formula; space group; method; result
C18H10Cd2As4O12; C2/m, monoclinic; ML-r²SCAN with spin–orbit coupling; energy separation of the spin-split conduction bands 0 meV
Ca3Co2Ga7; Cmmm, orthorhombic; ML-r2SCAN; maximum ρλ over the transport axes 54 ×10⁻¹⁶ Ω m²
Sm3Ir2Ge2; Cmcm, orthorhombic; ML-r2SCAN; reflectivity for light of wavelength 650 nm 48 %
ordered Hf0.25Zr0.75Bi; Pmmn, orthorhombic; ML-r²SCAN+rVV10; CIE 1976 lightness 76